trigonal Ni₃Pt₂Cu₂ in P3m1, trigonal by ML-r²SCAN → bulk modulus 208 GPa